Estimated by a model fitted to DFT

WN(0001)/Co2Si(001) interface
functional: ML-estimated r2SCAN+rVV10
work of interfacial separation: 6.39 J m⁻²

P213 PtAl(110) on Pnma FeB(110)
functional: ML-estimated r2SCAN+rVV10
work of interfacial separation: 2.74 J m⁻²

P42/mnm V8N(100) on Fd-3m YIr2(110)
functional: ML-estimated r2SCAN+rVV10
work of interfacial separation: 5.19 J m⁻²

Tl(0001)/TcP3(100) interface
functional: ML-estimated r2SCAN+rVV10
remark: this method failed a lab check: work of separation
work of interfacial separation: 1.17 J m⁻²

tetragonal MoO2(100)/Nb2AlC(0001) interface
functional: ML-estimated r2SCAN+rVV10
work of interfacial separation: 3.61 J m⁻²

ZrSi(010)/NdOCl(001) interface
functional: ML-estimated r2SCAN+rVV10
remark: this method failed a lab check: work of separation
work of interfacial separation: 0.28 J m⁻²

TaNi3(010)/TaB(111) interface
functional: ML-estimated r2SCAN+rVV10
work of interfacial separation: 5.16 J m⁻²

Ru7B3(10-10)/Mo3Si(100) interface
functional: ML-estimated r2SCAN+rVV10
work of interfacial separation: 5.49 J m⁻²

TaB(001)/BaSe(100) interface
functional: ML-estimated r2SCAN+rVV10
remark: this method failed a lab check: work of separation
work of interfacial separation: 0.89 J m⁻²

P-3m1 SnS2(0001) on C2/c ZnSiO3(110)
functional: ML-estimated r2SCAN+rVV10
work of interfacial separation: 0.29 J m⁻²

Pd(111) coating on CrB-structured TaB(101)
functional: ML-estimated r2SCAN+rVV10
remark: this method has passed no lab check, and failed one on pairs that react
work of separation (WoS): 4.61 J m⁻²

LaNi2(110)/BeSe(110) interface
functional: ML-estimated r2SCAN+rVV10
remark: this method failed a lab check: work of separation
work of interfacial separation: 1.35 J m⁻²

Sc(0001) coating on calcium hexaboride-structured LaB6(111)
functional: ML-estimated r2SCAN+rVV10
remark: this method has passed no lab check, and failed one on pairs that react
work of separation (WoS): 2.81 J m⁻²

TbHg(110)/FeSi(100) interface
functional: ML-estimated r2SCAN+rVV10
remark: this method failed a lab check: work of separation
work of interfacial separation: 2.98 J m⁻²

HfRu(111)/NiGe(101) interface
functional: ML-estimated r2SCAN+rVV10
work of interfacial separation: 4.1 J m⁻²

Cmcm ZrGe2(001) on Pnnm FeAs2(010)
functional: ML-estimated r2SCAN+rVV10
remark: this method failed a lab check: work of separation
work of interfacial separation: 1.63 J m⁻²

Nb3Sn(111)/AcH2(111) interface
functional: ML-estimated r2SCAN+rVV10
work of interfacial separation: 2.22 J m⁻²

NbB2(10-11)/CdZnTe2(100) [zincblende (110)] interface
functional: ML-estimated r2SCAN+rVV10
remark: this method failed a lab check: work of separation
work of interfacial separation: 0.93 J m⁻²

Pt3Te4(0001)/Zn3Mo2O9(001) interface
functional: ML-estimated r2SCAN+rVV10
remark: this method failed a lab check: work of separation
work of interfacial separation: 0.32 J m⁻²

ZnTe(111)A/BaMg2P2(0001) interface
functional: ML-estimated r2SCAN+rVV10
work of interfacial separation: 0.91 J m⁻²

GaAs(110)/Ca2SnO4(010) interface
functional: ML-estimated r2SCAN+rVV10
work of interfacial separation: 1.55 J m⁻²

P4/mmm NbRu(111) on F-43m GaAs(110)
functional: ML-estimated r2SCAN+rVV10
remark: this method failed a lab check: work of separation
work of interfacial separation: 2.76 J m⁻²

KI(110)/KCl(110) interface
functional: ML-estimated r2SCAN+rVV10
work of interfacial separation: 0.22 J m⁻²

Fm-3m LaS(100) on P-3m1 CaMg2N2(0001)
functional: ML-estimated r2SCAN+rVV10
remark: this method failed a lab check: work of separation
work of interfacial separation: 0.86 J m⁻²